Machine-learning estimates, not calculations

Formula & Symmetry & System & Functional & Migration barrier [eV] \\
\hline
monoclinic hafnium(IV) oxide & - & migration of the N$_{O}$–V$_{O}$ pair, q=+3 & surrogate r2SCAN & 1.95 \\
zinc-blende aluminium arsenide & - & migration of the Re$_{Al}$–V$_{Al}$ pair, q=+1 & ML-estimated r2SCAN & 2.34 \\
bixbyite diindium trioxide & - & diffusion of interstitial Sb, q=-1 & surrogate r2SCAN & 1.36 \\
Al2O3 & C2/m & Cr migration by the interstitial mechanism, θ-phase, charge +1 & estimated r2SCAN & 0.39 \\
α-quartz silicon(IV) oxide & - & diffusion of interstitial Au, q=0 & estimated HSE06 & 0.33 \\
garnet Y$_{3}$Al$_{5}$O$_{12}$ & - & migration of the C$_{O}$–V$_{O}$ pair, q=-2 & estimated HSE06 & 3.49 \\
BN & F-43m & Cr migration by the interstitial mechanism, zinc-blende, charge +3 & ML-HSE06 & 2.59 \\
GeO2 & P42/mnm & Cr migration by the interstitial mechanism, rutile, charge +2 & estimated r2SCAN & 1.03 \\
Si & Fd-3m & Pd migration by the vacancy mechanism, diamond-cubic, on Si's site, paired with a vacancy of Si, charge +1 & estimated r2SCAN & 1.27 \\
tetragonal zirconium(IV) oxide & - & diffusion of interstitial Sn, q=+2 & surrogate r2SCAN & 1.97 \\
wurtzite aluminium nitride & - & migration of the Cl$_{N}$–V$_{N}$ pair, q=-1 & ML-HSE06 & 5.04 \\
bulk 2H-tungsten(IV) sulfide & - & diffusion of interstitial Ge, q=+2 & estimated r2SCAN & 1.42 \\
fluorite-type calcium difluoride & - & migration of the Ba$_{Ca}$–V$_{Ca}$ pair, q=-2 & surrogate r2SCAN & 2.53 \\
wurtzite zinc monoxide & - & diffusion of interstitial Ni, q=0 & ML-HSE06 & 0.78 \\
cuprite red copper oxide & - & diffusion of interstitial S, q=+2 & ML-estimated r2SCAN & 0.72 \\
GaN & P63mc & Co migration by the interstitial mechanism, wurtzite, charge +3 & ML-estimated HSE06 & 2.08 \\
GaP & F-43m & O migration by the vacancy mechanism, zinc-blende, on P's site, paired with a vacancy of P, charge 0 & ML-r2SCAN & 2.75 \\
Sc2O3 & Ia-3 & Re migration by the interstitial mechanism, bixbyite, charge +2 & ML-predicted r2SCAN & 2.38 \\
bixbyite yttrium sesquioxide & - & diffusion of interstitial Te, q=+2 & estimated r2SCAN & 1.51 \\
zinc-blende boron monoarsenide & - & diffusion of interstitial Si, q=0 & estimated HSE06 & 1.31 \\
rock-salt magnesium monoxide & - & migration of the Fe$_{Mg}$–V$_{Mg}$ pair, q=0 & ML-estimated HSE06 & 2.6 \\
rhombohedral lanthanum aluminium oxide & - & diffusion of interstitial Co, q=+1 & surrogate r2SCAN & 2.16 \\
3C-carborundum & - & diffusion of interstitial Zn, q=0 & estimated r2SCAN & 1.52 \\
fluorite-type nickel disilicide & - & migration of the Ga$_{Si}$–V$_{Si}$ pair & ML-r2SCAN & 1.75 \\